Estimates for ideal, clean interfaces

LaGaO$_3$(110) (Pnma) covered by MgI$_2$(0001) (P$\bar{3}$m1) / ML-r2SCAN+rVV10 / interface separation energy 0.27 J m-2
Fe(110) on SnO$_2$(101) / ML-r2SCAN+rVV10 (remark: this method failed a lab check: a work of adhesion's change between two substrates) / work of interfacial separation per unit area 2.9 J m-2
Ag$_2$BaS$_2$(0001) (P$\bar{3}$m1) covered by NiSi$_2$(110) (Fm$\bar{3}$m) / ML-r2SCAN+rVV10 (remark: this method failed a lab check: work of separation) / interface separation energy 0.98 J m-2
Fm-3m ErSb(100) on Pa-3 MgTe2(100) / ML-r2SCAN+rVV10 (remark: this method failed a lab check: work of separation) / interface separation energy 0.56 J m-2
Ta(110) on corundum-type In$_2$O$_3$(0001) / ML-r2SCAN+rVV10 (remark: this method failed a lab check: a work of adhesion's change between two substrates) / work of interfacial separation per unit area 3.63 J m-2
Cmcm TaB(010) on Fm-3m Na2S(110) / ML-r2SCAN+rVV10 (remark: this method failed a lab check: work of separation) / interface separation energy 1.32 J m-2
Nd$_2$O$_3$(0001) (P$\bar{3}$m1) covered by TaN(10$\bar{1}$0) (P$\bar{6}$2m) / ML-r2SCAN+rVV10 (remark: this method failed a lab check: work of separation) / interface separation energy 2.4 J m-2
Tl(0001) on Hf-ended SrHfO3(010) (orthorhombic perovskite structure) / ML-r2SCAN+rVV10 (remark: this method failed a lab check: a work of adhesion's change between two substrates) / work of interfacial separation per unit area 0.63 J m-2
P-3m1 SiTe2(0001) on P4/mbm V3B2(201) / ML-r2SCAN+rVV10 / interface separation energy 2.44 J m-2
TaN(100) (Fm$\bar{3}$m) covered by MgAu(110) (Pm$\bar{3}$m) / ML-r2SCAN+rVV10 / interface separation energy 1.69 J m-2
P63/mmc Hf2S(0001) on R-3m NaScO2(10-11) / ML-r2SCAN+rVV10 (remark: this method failed a lab check: work of separation) / interface separation energy 1.84 J m-2
Cmcm Nb2B3(010) on Pm-3m MgPd(110) / ML-r2SCAN+rVV10 / interface separation energy 2.93 J m-2
P4/mbm Ta3B2(111) on P63/mmc LaSeF(10-12) / ML-r2SCAN+rVV10 (remark: this method failed a lab check: work of separation) / interface separation energy 1.91 J m-2
Ti$_2$GaC(0001) (P6$_3$/mmc) covered by ZrNi$_3$(0001) (P6$_3$/mmc) / ML-r2SCAN+rVV10 / interface separation energy 4.56 J m-2
Sr$_2$Si(001) (Pnma) covered by KMgF$_3$(100) (Pm$\bar{3}$m) / ML-r2SCAN+rVV10 / interface separation energy 0.71 J m-2
Sb(0001) on CaWO$_4$(001) / ML-r2SCAN+rVV10 (remark: this method failed a lab check: a work of adhesion's change between two substrates) / work of interfacial separation per unit area 0.27 J m-2
Fm-3m Co2FeAl(111) on P-3m1 SrMg2Sb2(0001) / ML-r2SCAN+rVV10 (remark: this method failed a lab check: work of separation) / interface separation energy 2.2 J m-2
Pt$_2$Ge$_3$(100) (Pnma) covered by MoGe$_2$(001) (Pnma) / ML-r2SCAN+rVV10 / interface separation energy 3.67 J m-2
Fm-3m Yb(110) on R-3c PrAlO3(10-14) / ML-r2SCAN+rVV10 (remark: this method failed a lab check: work of separation) / interface separation energy 1.42 J m-2
NaMgF$_3$(101) (Pnma) covered by ScRh$_3$(100) (Pm$\bar{3}$m) / ML-r2SCAN+rVV10 (remark: this method failed a lab check: work of separation) / interface separation energy 1.13 J m-2
InP(110) (F$\bar{4}$3m) covered by NbRuSb(110) (F$\bar{4}$3m) / ML-r2SCAN+rVV10 / interface separation energy 2.21 J m-2
ZrPtGe(100) (Pnma) covered by Co(10$\bar{1}$0) (P6$_3$/mmc) / ML-r2SCAN+rVV10 / interface separation energy 3.98 J m-2
Pm-3m SrTl(100) on P63/mmc Zn(0001) / ML-r2SCAN+rVV10 / interface separation energy 1.45 J m-2
Al(111) on quartz-type GeO$_2$(0001) / ML-r2SCAN+rVV10 (remark: this method failed a lab check: a work of adhesion's change between two substrates) / work of interfacial separation per unit area 0.32 J m-2
P4132 Nb3Al2C(110) on P-4m2 AlInAs2(100) [zincblende (110)] / ML-r2SCAN+rVV10 (remark: this method failed a lab check: work of separation) / interface separation energy 2.15 J m-2
Ba$_2$ZnAs$_2$(010) (Ibam) covered by Sr$_2$NI(0001) (R$\bar{3}$m) / ML-r2SCAN+rVV10 / interface separation energy 0.31 J m-2
Y$_2$BiO$_2$(103) (I4/mmm) covered by CoPt(100) (P4/mmm) / ML-r2SCAN+rVV10 / interface separation energy 2.17 J m-2
BeS(110) (F$\bar{4}$3m) covered by RhTe(10$\bar{1}$0) (P6$_3$/mmc) / ML-r2SCAN+rVV10 (remark: this method failed a lab check: work of separation) / interface separation energy 0.25 J m-2
MoSi$_2$(001) (I4/mmm) covered by V$_6$Si$_5$(010) (Ibam) / ML-r2SCAN+rVV10 / interface separation energy 3.32 J m-2
P63/mcm Y5Si3(10-10) on Fd-3m LiZn(100) / ML-r2SCAN+rVV10 / interface separation energy 1.7 J m-2
ZrGe(001) (Pnma) covered by Co(10$\bar{1}$0) (P6$_3$/mmc) / ML-r2SCAN+rVV10 / interface separation energy 3.12 J m-2
Pm-3m BaMoO3(111) on P63/mmc Ti(0001) / ML-r2SCAN+rVV10 / interface separation energy 2.98 J m-2